Machine-learning estimates, not calculations

crystal & space group & system & theory & remark & result \\
\hline
baddeleyite (zirconia) & - & Y atom occupying a Zr lattice site paired with a native O interstitial & ML-predicted HSE06 & shallow levels aren't counted & (3-/-) CTL above the VBM 2.65 eV \\
beta-Ga2O3 & C2/m & In on Ga's site next to Ni on Ga's site & estimated HSE06 & shallow levels aren't counted & (0/+) CTL above the VBM 1.07 eV \\
4H-silicon carbide & - & Ga atom occupying a Si lattice site paired with a N interstitial & ML-estimated HSE06 & shallow levels aren't counted & (-/0) CTL above the VBM 1.75 eV \\
ferroelectric orthorhombic hafnium oxide & - & Mg atom occupying a Hf lattice site paired with a W atom occupying a Hf lattice site & estimated HSE06 & shallow levels aren't counted & (6-/5-) CTL above the VBM 5.69 eV \\
ordered Hf₀.₅Zr₀.₅O₂ & Pc & Ga atom occupying a Zr lattice site paired with a Ti atom occupying a Hf lattice site, atomically ordered alloy & surrogate HSE06 & shallow levels aren't counted & (3-/2-) CTL above the VBM 5.19 eV \\
corundum (alumina) & - & Zn atom occupying an Al lattice site paired with a Co interstitial & ML-predicted HSE06 & shallow levels aren't counted & (-/0) CTL above the VBM 7.03 eV \\
ceria (CeO₂) & Fm3̄m & Al atom occupying a Ce lattice site paired with a Se atom occupying an O lattice site & ML-predicted HSE06 & shallow levels aren't counted & (5+/7+) CTL above the VBM 0.39 eV \\
AlN (aluminum nitride) & - & As atom occupying a N lattice site paired with a native N interstitial & estimated HSE06 & shallow levels aren't counted & (3+/4+) CTL above the VBM 0.25 eV \\
Ge (germanium) & - & Li interstitial paired with a Li interstitial & ML-predicted HSE06 & shallow levels aren't counted & (0/2+) CTL above the VBM 0.63 eV \\
rutile germanium dioxide & - & Ga atom occupying a Ge lattice site paired with a Zr atom occupying a Ge lattice site & ML-HSE06 & shallow levels aren't counted & (-/0) CTL above the VBM 0.31 eV \\
GaN (gallium nitride) & - & Be atom occupying a Ga lattice site paired with a Nb atom occupying a Ga lattice site & ML-predicted HSE06 & shallow levels aren't counted & (0/+) CTL above the VBM 2.56 eV \\
β-silicon nitride & - & Nb atom occupying a Si lattice site paired with a Si-on-N antisite defect & surrogate HSE06 & shallow levels aren't counted & (+/2+) CTL above the VBM 2.03 eV \\
α-quartz silica & P3₂21 & Mg atom occupying a Si lattice site paired with a Se atom occupying an O lattice site & ML-estimated HSE06 & shallow levels aren't counted & (2-/-) CTL above the VBM 4.74 eV \\
hexagonal boron nitride & - & C atom occupying a N lattice site paired with a Li interstitial & surrogate HSE06 & shallow levels aren't counted & (0/+) CTL above the VBM 0.85 eV \\
zinc-blende GaP & F-43m & C on P's site next to F on P's site & ML-estimated HSE06 & shallow levels aren't counted & (3-/-) CTL above the VBM 2.24 eV \\
bixbyite In2O3 & Ia-3 & As on O's site next to interstitial vanadium (V, which isn't a vacancy) & ML-HSE06 & shallow levels aren't counted & (+/2+) CTL above the VBM 2.45 eV \\
Si (silicon) & - & Bi substitutional paired with a Na interstitial & surrogate HSE06 & shallow levels aren't counted & (0/+) CTL above the VBM 0.95 eV \\
sinoite (disilicon dinitride oxide) & - & missing N atom paired with a Li interstitial & estimated HSE06 & shallow levels aren't counted & (+/2+) CTL above the VBM 1.85 eV \\
cubic diamond (carbon) & - & Ag substitutional paired with a B substitutional & ML-HSE06 & shallow levels aren't counted & (2-/-) CTL above the VBM 3.16 eV \\